Surrogate-model predictions

Compound & System & Method & Activation energy for migration [eV] \\
\hline
zinc-blende GaAs & F_As-V_As pair [+3] & ML-predicted HSE06 & 2.2 \\